Output of a DFT surrogate for possibly hypothetical materials (not first-principles results)

When K3Th2NpN6 (C2/m) is calculated with ML-r2SCAN shifted to the HSE06 gap+SOC, the zero-frequency electronic birefringence Δn(0) is 0.43. When Li2ReAsO6 (P1) is calculated with ML-r2SCAN+U shifted to the HSE06 gap, the zero-frequency electronic birefringence Δn(0) is 0.221. When PbF4 (lead(IV) fluoride) (P212121) is calculated with ML-r2SCAN+rVV10 shifted to the HSE06 gap, the zero-frequency electronic birefringence Δn(0) is 0.036. We ran ML-r2SCAN shifted to the HSE06 gap on VAc(SeO3)2 (R-3) and found that its zero-frequency electronic birefringence Δn(0) is 0.091. When Be2Tl4Bi18Pt3Cl41 (I212121) is calculated with ML-r2SCAN+rVV10 shifted to the HSE06 gap, the zero-frequency electronic birefringence Δn(0) is 0.113. We ran ML-r2SCAN shifted to the HSE06 gap on ScAl3(BO3)4 (R32) and found that its zero-frequency electronic birefringence Δn(0) is 0.063. When Li3Hf2Fe2O8 (C2/c) is calculated with ML-r2SCAN+U shifted to the HSE06 gap, the zero-frequency electronic birefringence Δn(0) is 0.220. When SrTiAs4W2O19 (P63/mmc) is calculated with ML-r2SCAN shifted to the HSE06 gap, the zero-frequency electronic birefringence Δn(0) is 0.0178. We ran ML-r2SCAN shifted to the HSE06 gap on SrCaGa4B4O14 (P-3) and found that its zero-frequency electronic birefringence Δn(0) is 0.044. When C5H5CaIN6O (P21/c) is calculated with ML-r2SCAN+rVV10 shifted to the HSE06 gap, the zero-frequency electronic birefringence Δn(0) is 0.201. When In2AlAsSe6 (C2/c) is calculated with ML-r2SCAN+rVV10 shifted to the HSE06 gap, the zero-frequency electronic birefringence Δn(0) is 0.243. When MgYCuS3 (Pnma) is calculated with ML-r2SCAN shifted to the HSE06 gap, the zero-frequency electronic birefringence Δn(0) is 0.058. We ran ML-r2SCAN shifted to the HSE06 gap on VCd4AsO8F2 (P-1) and found that its zero-frequency electronic birefringence Δn(0) is 0.076. When Cs3NbCd2Sb2S4Cl9 (C2/c) is calculated with ML-r2SCAN+rVV10 shifted to the HSE06 gap, the zero-frequency electronic birefringence Δn(0) is 0.136. When GaRhF6 (R-3) is calculated with ML-r2SCAN shifted to the HSE06 gap, the zero-frequency electronic birefringence Δn(0) is 0.0149. We ran ML-r2SCAN+rVV10 shifted to the HSE06 gap on C8H8FNO (Cc) and found that its zero-frequency electronic birefringence Δn(0) is 0.243. When CsLiOsCl6 (P-31c) is calculated with ML-r2SCAN+rVV10 shifted to the HSE06 gap, the zero-frequency electronic birefringence Δn(0) is 0.034. We ran ML-r2SCAN+rVV10 shifted to the HSE06 gap on ZnIn4S7 (P-3m1) and found that its zero-frequency electronic birefringence Δn(0) is 0.110. When C6H4N3Cl (P-1) is calculated with ML-r2SCAN+rVV10 shifted to the HSE06 gap, the zero-frequency electronic birefringence Δn(0) is 0.59. We ran ML-r2SCAN+rVV10 shifted to the HSE06 gap on LaCaSbSe (R-3m) and found that its zero-frequency electronic birefringence Δn(0) is 0.086. We ran ML-r2SCAN+rVV10 shifted to the HSE06 gap on Cs2La2NpS6 (C2/m) and found that its zero-frequency electronic birefringence Δn(0) is 0.130. When Cs3Sr3CeCuO8 (Cm) is calculated with ML-r2SCAN shifted to the HSE06 gap, the zero-frequency electronic birefringence Δn(0) is 0.155. When C12H10F2S6 (P-1) is calculated with ML-r2SCAN+rVV10 shifted to the HSE06 gap, the zero-frequency electronic birefringence Δn(0) is 0.58. When C20H12FeAs8Pt (P-1) is calculated with ML-r2SCAN+rVV10 shifted to the HSE06 gap, the zero-frequency electronic birefringence Δn(0) is 0.29.